Rough figures, taken from calculations and perturbed at random

According to approximate HSE06, substitutional Mg on the Hf site adjacent to substitutional N on the O site in o-HfO<sub>2</sub> (Pca2<sub>1</sub>) (remark: Mg_Hf–N_O(-1) has rearranged away from the named sites; the host may rearrange around Mg_Hf–N_O(-1)) has a binding energy E<sub>b</sub> (positive if bound) for Mg<sub>Hf</sub>′′ + N<sub>O</sub><sup>•</sup> → (Mg<sub>Hf</sub>–N<sub>O</sub>)′ of 0.45 eV.

According to approximate HSE06, Al on Zr's site next to Ti on Hf's site in HfZrO4 (Pc) (an ordered alloy) has a binding energy E<sub>b</sub> (positive if bound) for Al<sub>Zr</sub>′ + Ti<sub>Hf</sub><sup>×</sup> → (Al<sub>Zr</sub>–Ti<sub>Hf</sub>)′ of -0.01 eV.

At the approximate HSE06 level, substitutional Al on the Mg site adjacent to substitutional Li on the Mg site in rock-salt MgO shows a binding energy E<sub>b</sub> (positive if bound) for Al<sub>Mg</sub><sup>•</sup> + Li<sub>Mg</sub><sup>×</sup> → (Al<sub>Mg</sub>–Li<sub>Mg</sub>)<sup>•</sup> of -0.03 eV.

At the approximate HSE06 level, substitutional Cl on the O site adjacent to an Al monovacancy in alpha-Al<sub>2</sub>O<sub>3</sub> (remark: Cl_O–v_Al(+3) can rearrange into a lower defect; Cl_O–v_Al can rearrange into a lower defect; v_Al(+2) can rearrange into a lower defect; the host may rearrange around v_Al(+2); v_Al can rearrange into a lower defect) shows a binding energy E<sub>b</sub> (positive if bound) for Cl<sub>O</sub><sup>•</sup> + V<sub>Al</sub><sup>••</sup> → (Cl<sub>O</sub>–V<sub>Al</sub>)<sup>•••</sup> of 2.46 eV.

At the approximate HSE06 level, substitutional O on the C site adjacent to a Si antisite on the C site in 4H-SiC shows a binding energy E<sub>b</sub> (positive if bound) for n-type limit, E<sub>F</sub> = E<sub>c</sub> of 1.55 eV.

At the approximate HSE06 level, a substitutional C impurity adjacent to a Cu interstitial in Si-I (remark: C_Si–Cu_i(0) is lower with its parts further apart) shows a binding energy E<sub>b</sub> (positive if bound) for neutral pair from neutral constituents of -0.03 eV.

At the approximate HSE06 level, substitutional Ag on the Zn site adjacent to a Zn monovacancy in wurtzite ZnO (P6<sub>3</sub>mc) shows a binding energy E<sub>b</sub> (positive if bound) for neutral pair from neutral constituents of 0.23 eV.

According to approximate HSE06, an aluminum–oxygen divacancy in rhombohedral perovskite LaAlO<sub>3</sub> has a binding energy E<sub>b</sub> (positive if bound) for E<sub>F</sub> = E<sub>v</sub> + E<sub>g</sub>/2 of 1.94 eV.

At the approximate HSE06 level, substitutional Be on the Al site adjacent to substitutional Zn on the Al site in wurtzite AlN (P6<sub>3</sub>mc) shows a binding energy E<sub>b</sub> (positive if bound) for Be<sub>Al</sub>′ + Zn<sub>Al</sub>′ → (Be<sub>Al</sub>–Zn<sub>Al</sub>)′′ of -0.14 eV.

At the approximate HSE06 level, substitutional Ti on the In site adjacent to a native O interstitial in bixbyite In<sub>2</sub>O<sub>3</sub> shows a binding energy E<sub>b</sub> (positive if bound) for neutral pair from neutral constituents of 0.52 eV.

According to approximate HSE06, substitutional Zr on the Y site adjacent to a native O interstitial in cubic Y<sub>2</sub>O<sub>3</sub> has a binding energy E<sub>b</sub> (positive if bound) for Zr<sub>Y</sub><sup>•</sup> + O<sub>i</sub>′′ → (Zr<sub>Y</sub>–O<sub>i</sub>)′ of 0.65 eV.

At the approximate HSE06 level, substitutional P on the S site adjacent to a Mo monovacancy in 2H-MoS<sub>2</sub> (remark: P_S–v_Mo(-3) may not be converged; P_S–v_Mo can rearrange into a lower defect) shows a binding energy E<sub>b</sub> (positive if bound) for P<sub>S</sub>′ + V<sub>Mo</sub>′′ → (P<sub>S</sub>–V<sub>Mo</sub>)′′′ of 0.26 eV.

According to approximate HSE06, substitutional F on the O site adjacent to substitutional N on the O site in hexagonal La<sub>2</sub>O<sub>3</sub> (remark: F_O–N_O(+1) is lower with its parts further apart) has a binding energy E<sub>b</sub> (positive if bound) for F<sub>O</sub><sup>•</sup> + N<sub>O</sub><sup>×</sup> → (F<sub>O</sub>–N<sub>O</sub>)<sup>•</sup> of -0.16 eV.

At the approximate HSE06 level, a substitutional In impurity adjacent to a substitutional Si impurity in diamond-cubic Ge (Fd-3m) shows a binding energy E<sub>b</sub> (positive if bound) for n-type limit, E<sub>F</sub> = E<sub>c</sub> of 0.03 eV.

According to approximate HSE06, substitutional Hf on the Ga site adjacent to an O monovacancy in monoclinic Ga<sub>2</sub>O<sub>3</sub> has a binding energy E<sub>b</sub> (positive if bound) for Hf<sub>Ga</sub><sup>•</sup> + V<sub>O</sub><sup>×</sup> → (Hf<sub>Ga</sub>–V<sub>O</sub>)<sup>•</sup> of -0.04 eV.

According to approximate HSE06, substitutional As on the N site adjacent to substitutional Zn on the Ga site in wurtzite GaN (remark: As_N–Zn_Ga(+3) can rearrange into a lower defect; As_N–Zn_Ga can rearrange into a lower defect) has a binding energy E<sub>b</sub> (positive if bound) for As<sub>N</sub><sup>•</sup> + Zn<sub>Ga</sub><sup>×</sup> + 2 h⁺ → (As<sub>N</sub>–Zn<sub>Ga</sub>)<sup>•••</sup> of 1.84 eV.